Surrogate-model predictions

With ML-predicted HSE06, we obtain for a defect pair of a substitutional Si impurity at the Al site and a substitutional Lu impurity at the Al site (Si_Al–Lu_Al) in alpha-aluminum(III) oxide an association energy for (Lu_Al–Si_Al)⁻¹ formed from Lu_Al⁰ + Si_Al⁻¹ (> 0 is attractive) of 0.92 eV.
Calculations on a defect pair of a C interstitial defect and a substitutional As impurity at the Si site (C_i–As_Si) in α-quartz silicon(IV) oxide (P3_221) with estimated HSE06 yield an association energy for (As_Si–C_i)⁻¹ formed from As_Si⁻¹ + C_i⁰ (> 0 is attractive) of 2.03 eV.
With ML-HSE06, we obtain for a defect pair of a Li interstitial defect and an O monovacancy (Li_i–V_O) in monoclinic hafnium(IV) oxide (P2_1/c) an association energy for Fermi level at the host's own trapped hole's level (> 0 is attractive) of -0.17 eV.
Calculations on Sn on W's site next to Zr on W's site in 2H-WS2 (P63/mmc) with ML-estimated HSE06 yield an association energy for (Sn_W–Zr_W)⁻³ formed from Sn_W⁻¹ + Zr_W⁻² (> 0 is attractive) of -0.8 eV.
With surrogate HSE06, we obtain for a defect pair of a substitutional Te impurity at the As site and a substitutional Si impurity at the Ga site (Te_As–Si_Ga) in gallium monoarsenide an association energy for (Si_Ga–Te_As)⁺² formed from Si_Ga⁺¹ + Te_As⁺¹ (> 0 is attractive) of -0.51 eV.
With ML-predicted HSE06, we obtain for a defect pair of a substitutional Ta impurity at the Ga site and a substitutional Ag impurity at the Ga site (Ta_Ga–Ag_Ga) in gallium mononitride an association energy for neutral defects (> 0 is attractive) of 5.02 eV.
Calculations on a defect pair of a Li interstitial defect and a H interstitial defect (Li_i–H_i) in aluminium nitride with ML-estimated HSE06 yield an association energy for (H_i–Li_i)⁰ formed from H_i⁻¹ + Li_i⁺¹ (> 0 is attractive) of 0.98 eV.
With estimated HSE06, we obtain for Mg on Zr's site next to Se on O's site in monoclinic ZrO2 (P21/c) an association energy for Fermi level at the host's own trapped hole's level (> 0 is attractive) of 2.11 eV.
Calculations on a defect pair of a substitutional Fe impurity at the C site and a substitutional Ag impurity at the Si site (Fe_C–Ag_Si) in 4H-carborundum (P6_3mc) with ML-HSE06 yield an association energy for n-type limit, EF = Ec (> 0 is attractive) of 0.33 eV.
With surrogate HSE06, we obtain for C on N's site next to interstitial Be in β-Si3N4 (P63/m) an association energy for EF = Ev + Eg/2 (> 0 is attractive) of 2.53 eV.
With ML-estimated HSE06, we obtain for a defect pair of a substitutional Y impurity at the Ti site and a substitutional Ca impurity at the Ti site (Y_Ti–Ca_Ti) in anatase (titanium(IV) oxide) an association energy for n-type limit, EF = Ec (> 0 is attractive) of -0.23 eV.
Calculations on a defect pair of a substitutional Nb impurity at the Ga site and a substitutional Mn impurity at the Ga site (Nb_Ga–Mn_Ga) in indium gallium zinc oxide (P2/m) (ordered alloy phase) with surrogate HSE06 yield an association energy for n-type limit, EF = Ec (> 0 is attractive) of 0.22 eV.
With surrogate HSE06, we obtain for Fe on Hf's site next to P on Zr's site in HfZrO4 (Pc) (an ordered alloy) an association energy for n-type limit, EF = Ec (> 0 is attractive) of -0.74 eV.
With ML-HSE06, we obtain for a defect pair of a substitutional Ta impurity at the In site and a substitutional F impurity at the O site (Ta_In–F_O) in bixbyite diindium trioxide an association energy for (F_O–Ta_In)⁺³ formed from F_O⁺¹ + Ta_In⁺² (> 0 is attractive) of -0.84 eV.
Calculations on a defect pair of a Be monovacancy and a substitutional Li impurity at the Be site (V_Be–Li_Be) in wurtzite beryllium monoxide (P6_3mc) with ML-HSE06 yield an association energy for neutral defects (> 0 is attractive) of 1.51 eV.
With estimated HSE06, we obtain for a defect pair of a native N interstitial and a B monovacancy (N_i–V_B) in h-boron nitride (P6_3/mmc) an association energy for (V_B–N_i)⁺¹ formed from V_B⁰ + N_i⁺¹ (> 0 is attractive) of 5.59 eV.
With surrogate HSE06, we obtain for a defect pair of a F interstitial defect and a substitutional Zn impurity at the La site (F_i–Zn_La) in rhombohedral perovskite lanthanum aluminium oxide an association energy for (Zn_La–F_i)⁻⁴ formed from Zn_La⁻³ + F_i⁻¹ (> 0 is attractive) of 0.04 eV.
Calculations on a defect pair of a substitutional P impurity at the Ge site and a substitutional As impurity at the O site (P_Ge–As_O) in rutile germanium(IV) oxide with ML-HSE06 yield an association energy for (As_O–P_Ge)⁺¹ formed from As_O⁰ + P_Ge⁺¹ (> 0 is attractive) of 0.58 eV.
Calculations on a defect pair of a substitutional Nb impurity at the W site and a substitutional Hf impurity at the W site (Nb_W–Hf_W) in 2H-tungsten(IV) selenide (P6_3/mmc) with ML-HSE06 yield an association energy for (Hf_W–Nb_W)⁰ formed from Hf_W⁰ + Nb_W⁻¹ + h⁺ (> 0 is attractive) of 0.1 eV.
With ML-HSE06, we obtain for Hf on Zn's site next to I on O's site in wurtzite ZnO (P63mc) an association energy for EF = Ev + Eg/2 (> 0 is attractive) of -1.15 eV.
With ML-predicted HSE06, we obtain for a defect pair of a substitutional O impurity at the As site and a substitutional Ge impurity at the Al site (O_As–Ge_Al) in aluminium arsenide an association energy for (Ge_Al–O_As)⁺² formed from Ge_Al⁺¹ + O_As⁺¹ (> 0 is attractive) of -0.37 eV.
With estimated HSE06, we obtain for a defect pair of a Cl interstitial defect and antisite O on the Hf sublattice (Cl_i–O_Hf) in hafnium(IV) silicate (I4_1/amd) an association energy for neutral defects (> 0 is attractive) of 3.28 eV.
Calculations on interstitial Co next to interstitial Fe in diamond cubic Si (Fd-3m) with estimated HSE06 yield an association energy for (Co_i–Fe_i)⁰ formed from Co_i⁰ + Fe_i⁰ (> 0 is attractive) of 0.34 eV.
With surrogate HSE06, we obtain for a defect pair of a Cr interstitial defect and a substitutional Be impurity at the Ga site (Cr_i–Be_Ga) in gallium(III) antimonide an association energy for (Be_Ga–Cr_i)⁺¹ formed from Be_Ga⁻¹ + Cr_i⁺² (> 0 is attractive) of 0.65 eV.
Calculations on a defect pair of a N interstitial defect and a substitutional Hf impurity at the La site (N_i–Hf_La) in hexagonal lanthanum sesquioxide with ML-estimated HSE06 yield an association energy for (Hf_La–N_i)⁻² formed from Hf_La⁻¹ + N_i⁻¹ (> 0 is attractive) of 0.62 eV.
Calculations on K on Ti's site next to Re on Sr's site in tetragonal SrTiO3 (I4/mcm) with estimated HSE06 yield an association energy for (K_Ti–Re_Sr)⁻¹ formed from K_Ti⁻³ + Re_Sr⁺² (> 0 is attractive) of 0.73 eV.
Calculations on a defect pair of a Te substitutional and a Te substitutional (Te_Ge–Te_Ge) in germanium with ML-estimated HSE06 yield an association energy for (Te_Ge–Te_Ge)⁺² formed from Te_Ge⁺² + Te_Ge⁺² + 2 e⁻ (> 0 is attractive) of -0.13 eV.
Calculations on a defect pair of a substitutional Mg impurity at the Sn site and a substitutional Ge impurity at the Sn site (Mg_Sn–Ge_Sn) in cassiterite (tin(IV) oxide) with estimated HSE06 yield an association energy for neutral defects (> 0 is attractive) of 0.45 eV.
With ML-predicted HSE06, we obtain for a defect pair of antisite Zn on the S sublattice and a substitutional Sb impurity at the Zn site (Zn_S–Sb_Zn) in zinc-blende ZnS (F-43m) an association energy for (Sb_Zn–Zn_S)⁺² formed from Sb_Zn⁺¹ + Zn_S⁺¹ (> 0 is attractive) of 0.78 eV.
With ML-predicted HSE06, we obtain for a defect pair of a Li interstitial defect and a K interstitial defect (Li_i–K_i) in zinc-blende Si0.5Ge0.5 (F-43m) (ordered alloy phase) an association energy for neutral defects (> 0 is attractive) of 0.1 eV.
Calculations on a defect pair of a substitutional Ta impurity at the Sc site and a substitutional Sr impurity at the Sc site (Ta_Sc–Sr_Sc) in cubic scandium sesquioxide (Ia-3) with ML-estimated HSE06 yield an association energy for (Sr_Sc–Ta_Sc)⁻¹ formed from Sr_Sc⁻¹ + Ta_Sc⁰ (> 0 is attractive) of 0.18 eV.
Calculations on a defect pair of a substitutional Zr impurity at the Ga site and a substitutional Na impurity at the Ga site (Zr_Ga–Na_Ga) in monoclinic gallium sesquioxide with ML-estimated HSE06 yield an association energy for (Na_Ga–Zr_Ga)⁺¹ formed from Na_Ga⁰ + Zr_Ga⁺¹ (> 0 is attractive) of 0.29 eV.